- LiMgPaS4 (space group No. 74), (0 1 0) face, from the bulk band edges: ML-hybrid DFT (HSE06) E_vac − E_VBM 6.77 eV
- pseudobrookite Fe2TiO5, (1 1 0) face, from the bulk band edges: ML-hybrid DFT (HSE06) E_vac − E_VBM 7.10 eV
- Cd3TeS2 (space group Fdd2), (331) surface, from the bulk band edges: ML-hybrid DFT (HSE06) E_vac − E_VBM 6.18 eV
- Ga8Nb7SbO32 (space group No. 8), (1 0 0) face, from the bulk band edges: ML-DFT (r2SCAN) E_vac − E_VBM 8.26 eV